a-Sn–Si–Mg–In–O (13.3 at.% Sn, 11.1 at.% Si, 9.6 at.% Mg, 3 at.% In and 63 at.% O) by ML-r²SCAN+rVV10 (remark: a learned potential made the glass) => energy of formation -2.39 eV per atom
amorphous Zn53Te39Zr8 oxide by ML-r²SCAN+rVV10 (remark: a learned potential made the glass) => energy of formation -1.63 eV per atom
a-Al–Si–O–N (23.7 at.% Al, 19.4 at.% Si, 22.2 at.% O and 34.7 at.% N) by ML-r²SCAN+rVV10 (remark: a learned potential made the glass) => energy of formation -1.90 eV per atom
a-Ti–Ta–Y–Zr–O (10.6 at.% Ti, 9.6 at.% Ta, 7.6 at.% Y, 5.3 at.% Zr and 67 at.% O) by ML-r²SCAN+rVV10 (remark: a learned potential made the glass) => energy of formation -3.43 eV per atom
amorphous B54Al33Si13 oxynitride with 36% N by ML-r²SCAN+rVV10 (remark: a learned potential made the glass) => energy of formation -2.11 eV per atom
a-Sn–Al–Mg–Zn–O (19.2 at.% Sn, 8.1 at.% Al, 6.5 at.% Mg, 4.6 at.% Zn and 61.6 at.% O) by ML-r²SCAN+rVV10 (remark: a learned potential made the glass) => energy of formation -2.19 eV per atom
a-Sr–Al–Si–O (21.6 at.% Sr, 10.6 at.% Al, 10.1 at.% Si and 57.7 at.% O) by ML-r²SCAN+rVV10 (remark: a learned potential made the glass) => energy of formation -3.26 eV per atom
a-InSbS (atomic ratio In:Sb:S = 35:31:34) by ML-r²SCAN+rVV10 (remark: a learned potential made the glass) => energy of formation -0.29 eV per atom
a-Si–Ba–Y–O (21.2 at.% Si, 14.3 at.% Ba, 3.1 at.% Y and 61.4 at.% O) by ML-r²SCAN+rVV10 (remark: a learned potential made the glass) => energy of formation -3.23 eV per atom
amorphous Se11Te89 by ML-r²SCAN+rVV10 (remark: a learned potential made the glass) => energy of formation 0.12 eV per atom
amorphous Si85Al8B7 oxynitride with 48% N by ML-r²SCAN+rVV10 (remark: a learned potential made the glass) => energy of formation -1.94 eV per atom
amorphous Fe65B19Zr16 by ML-r²SCAN (remark: a learned potential made the glass) => energy of formation -0.03 eV per atom
a-Zn–Sc–In–Hf–O (19.5 at.% Zn, 8.5 at.% Sc, 7.2 at.% In, 7.2 at.% Hf and 57.5 at.% O) by ML-r²SCAN+rVV10 (remark: a learned potential made the glass) => energy of formation -2.52 eV per atom
amorphous Zr77B15Hf8 oxynitride with 43% N by ML-r²SCAN+rVV10 (remark: a learned potential made the glass) => energy of formation -2.63 eV per atom
a-GeSbSe (atomic ratio Ge:Sb:Se = 50:22:28) by ML-r²SCAN+rVV10 (remark: a learned potential made the glass) => energy of formation 0.02 eV per atom
a-SiTeSe (atomic ratio Si:Te:Se = 42:28:30) by ML-r²SCAN+rVV10 (remark: a learned potential made the glass) => energy of formation -0.14 eV per atom
a-In–Sn–Zn–Al–O (14.6 at.% In, 10.7 at.% Sn, 7.9 at.% Zn, 6.3 at.% Al and 60.6 at.% O) by ML-r²SCAN+rVV10 (remark: a learned potential made the glass) => energy of formation -1.96 eV per atom
amorphous Ge49As9Te29Se13 by ML-r²SCAN+rVV10 (remark: a learned potential made the glass) => energy of formation 0.04 eV per atom
a-Ti–W–O (18 at.% Ti, 11.5 at.% W and 70.5 at.% O) by ML-r²SCAN+rVV10 (remark: a learned potential made the glass) => energy of formation -2.79 eV per atom
a-Sn–In–Al–O (21.1 at.% Sn, 10 at.% In, 4.7 at.% Al and 64.2 at.% O) by ML-r²SCAN+rVV10 (remark: a learned potential made the glass) => energy of formation -1.92 eV per atom
a-GeAsSbTe (atomic ratio Ge:As:Sb:Te = 18:19:5:58) by ML-r²SCAN+rVV10 (remark: a learned potential made the glass) => energy of formation 0.07 eV per atom
a-Si–Al–B–Ca–O (16.8 at.% Si, 11.2 at.% Al, 6 at.% B, 3.4 at.% Ca and 62.7 at.% O) by ML-r²SCAN+rVV10 (remark: a learned potential made the glass) => energy of formation -3.00 eV per atom
amorphous Sb32Se30Te38 by ML-r²SCAN+rVV10 (remark: a learned potential made the glass) => energy of formation -0.07 eV per atom
amorphous Ti54Ge34Hf12 oxide by ML-r²SCAN+rVV10 (remark: a learned potential made the glass) => energy of formation -2.80 eV per atom
amorphous La74Nb26 oxide by ML-r²SCAN+rVV10 (remark: a learned potential made the glass) => energy of formation -3.53 eV per atom
a-BaSbTe (atomic ratio Ba:Sb:Te = 42:20:38) by ML-r²SCAN+rVV10 (remark: a learned potential made the glass) => energy of formation -1.19 eV per atom
amorphous C44B31H19N6 at 1.698 g/cm³ by ML-r²SCAN+rVV10 (remark: a learned potential made the glass) => energy of formation 0.13 eV per atom
amorphous Zn49In44Ag7 oxide by ML-r²SCAN+rVV10 (remark: a learned potential made the glass) => energy of formation -1.60 eV per atom
FeNiSiB metallic glass (atomic ratio Fe:Ni:Si:B = 50:22:8:20) by ML-r²SCAN (remark: a learned potential made the glass) => energy of formation -0.06 eV per atom
a-GeSbSeS (atomic ratio Ge:Sb:Se:S = 18:28:4:50) by ML-r²SCAN+rVV10 (remark: a learned potential made the glass) => energy of formation -0.18 eV per atom
MoCoB metallic glass (atomic ratio Mo:Co:B = 67:18:15) by ML-r²SCAN (remark: a learned potential made the glass) => energy of formation 0.16 eV per atom
amorphous P45Hf35Al20 oxide by ML-r²SCAN+rVV10 (remark: a learned potential made the glass) => energy of formation -3.04 eV per atom